At the ML-HSE06 level, MgCaBaP₂ (space group No. 36) shows an electronic permittivity of 7.26.
At the ML-r2SCANh level, Ga₂K₂As₄S₇O₇ (space group No. 14) shows an electronic permittivity of 3.28.
At the ML-r²SCAN level, U₂Hf₂SrBaS₁₂ (space group No. 2) shows an electronic permittivity by r2SCAN of 6.97.
At the ML-HSE06 level, K₃Sb₇O₁₉ (space group No. 176) shows an electronic permittivity of 3.11.
According to ML-HSE06, Al7Bi3O15 (space group P-62m) has an electronic permittivity of 3.70.
According to ML-r2SCAN and r2SCAN+rVV10, Pb₃BiBaSO₈ (space group No. 2) has an electronic permittivity of 4.61.
According to ML-r²SCAN, CdLaAsO (space group No. 59) has an electronic permittivity by r2SCAN of 9.1.
According to ML-HSE06, Li2WSiN4 (space group Pnnm) has an electronic permittivity of 4.77.
At the ML-r²SCAN level, glaserite-type V₂LuK₃O₈ shows an electronic permittivity by r2SCAN of 3.18.
According to ML-r2SCAN and r2SCAN+rVV10, Al₃SbTe₃ (space group No. 25) has an electronic permittivity of 7.95.
According to ML-HSE06, Ta₂Sb₁₄PdO₄₂ (space group No. 143) has an electronic permittivity of 4.27.
At the ML-HSE06 level, MnSr₃Sb₂O₉ (space group No. 15) shows an electronic permittivity of 3.67.
At the ML-HSE06 level, SnCu₂BaSeS₃ (space group No. 1) shows an electronic permittivity of 5.93.
At the ML-HSE06 level, CrCuSi₂S₆ (space group No. 5) shows an electronic permittivity of 6.86.
According to ML-HSE06, CuCeO₂ (space group No. 14) has an electronic permittivity of 5.40.
At the ML-r2SCAN and r2SCAN+rVV10 level, Sr₂SbAlTe₅ (space group No. 36) shows an electronic permittivity of 9.6.